These calculated values have been blurred a little, so none is exact

A-type La2O3, complex of zirconium in place of one lanthanum atom and a vacancy on the lanthanum site by approximate HSE06 (remark: a level of Zr_La(0) may be missing) => pair binding energy (Zr_La(0) + v_La(-3) → Zr_La–v_La(-3)) 0.3 eV
zinc-blende GaP, Cd occupying one Ga site as a nearest neighbour of O occupying one P site by approximate HSE06 => binding energy in the neutral charge state 2.76 eV
monoclinic HfO2, Sr_Hf-Zr_Hf pair by approximate HSE06 (remark: the host may rearrange around Sr_Hf(0)) => charge-conserving binding energy for Sr_Hf(0) + Zr_Hf(0) → Sr_Hf–Zr_Hf(0) -0.26 eV
HfZrO4 (Pc), nearest-neighbor pair of a vacant Zr site and Si on the Hf site, an ordered alloy by approximate HSE06 (remark: Si_Hf–v_Zr(-4) may not be converged; Si_Hf–v_Zr can rearrange into a lower defect; v_Zr can rearrange into a lower defect) => binding energy (positive if they attract) (Si_Hf(0) + v_Zr(-4) → Si_Hf–v_Zr(-4)) 1.46 eV
diamond cubic Si (Fd-3m), Zn on Si's site next to interstitial Li by approximate HSE06 => energy released by the reaction Zn_Si(-2) + Li_i(+1) → Zn_Si–Li_i(-1) 1.21 eV
diamond, B at a site normally held by C directly beside a single S atom replacing C by approximate HSE06 => pair binding energy at total charge +1 2.63 eV
wurtzite GaN, single Be atom replacing Ga as a nearest neighbour of Be on the Ga sublattice by approximate HSE06 => binding energy (positive if they attract) (between neutral defects) 0.48 eV
corundum (Al2O3), Ge_Al substitutional defect directly beside substitutional Hf on the Al site by approximate HSE06 => binding energy (positive if they attract) (Ge_Al(+1) + Hf_Al(+1) → Ge_Al–Hf_Al(+2)) -0.51 eV
c-BN, 1NN complex of substitutional Mg on the B site with an empty N lattice site by approximate HSE06 (remark: v_N can rearrange into a lower defect) => binding energy (positive if they attract) (Mg_B(-1) + v_N(0) → Mg_B–v_N(-1)) 3.2 eV
α-quartz SiO2, nearest-neighbor pair of an extra, interstitial Cu atom and Sn substituting for Si by approximate HSE06 (remark: the host may rearrange around Sn_Si–Cu_i(-1); the host may rearrange around Cu_i(-1)) => fixed-charge binding energy for Sn_Si(0) + Cu_i(-1) → Sn_Si–Cu_i(-1) 3.02 eV
monoclinic ZrO2, Ga in place of one Zr atom next to Mg in place of one Zr atom by approximate HSE06 => equilibrium binding energy at the conduction band's bottom -0.08 eV
monoclinic Ga2O3, nearest-neighbor pair of In replacing a Ga atom and Ge in place of one Ga atom by approximate HSE06 => reaction energy gain for Ge_Ga(+1) + In_Ga(0) → Ge_Ga–In_Ga(+1) -0.4 eV
rock-salt MgO, 1NN complex of Na on the Mg sublattice with a single B atom replacing Mg by approximate HSE06 => pair binding energy (B_Mg(-1) + Na_Mg(-1) → B_Mg–Na_Mg(-2)) -0.03 eV
zinc-blende GaAs, 1NN complex of one Sn atom in place of a host Ga atom with the Si_As substitutional defect by approximate HSE06 => binding energy (Fermi level at mid-gap) 0.28 eV
zinc-blende ZnS, empty Zn lattice site adjacent to the Zn vacancy by approximate HSE06 (remark: v_Zn–v_Zn can rearrange into a lower defect) => binding energy of the complex formed via v_Zn(-2) + v_Zn(-1) → v_Zn–v_Zn(-3) 0.16 eV
4H-SiC, complex of an Al atom occupying a Si site and a H interstitial by approximate HSE06 => binding energy (positive if they attract) (Al_Si(-1) + H_i(+1) → Al_Si–H_i(0)) 1.14 eV
bixbyite Y2O3, Al at a site normally held by Y as a nearest neighbour of Si on the Y sublattice by approximate HSE06 (remark: the host may rearrange around Al_Y–Si_Y(+3)) => reaction energy gain for Al_Y(+1) + Si_Y(+2) → Al_Y–Si_Y(+3) 0.45 eV
germanium, N_Ge-V_Ge pair by approximate HSE06 => association energy for N_Ge(-1) + v_Ge(-2) → N_Ge–v_Ge(-3) 1.21 eV
bixbyite In2O3, H at an interstitial site with Sn on the In sublattice as its nearest neighbour by approximate HSE06 => binding energy (positive if they attract) (Sn_In(+1) + H_i(+1) → Sn_In–H_i(+2)) -0.22 eV
rutile GeO2, Ga on Ge's site next to a vacancy of O by approximate HSE06 => association energy for Ga_Ge(-1) + v_O(0) → Ga_Ge–v_O(-1) 0.3 eV
alpha-SnO, Y in place of one Sn atom beside substitutional Na on the Sn sublattice by approximate HSE06 => fixed-charge binding energy (q = 0) 0.24 eV
ZrSiO4 (I41/amd), V_Zr-H_i complex by approximate HSE06 (remark: the host may rearrange around v_Zr–H_i(0); the host may rearrange around v_Zr(0)) => neutral-state association energy 6.61 eV